Surrogate-model predictions

ML-predicted HSE06 gives S on O's site next to interstitial Be in m-HfO2 a pair binding energy at total charge 0 of 0.45 eV.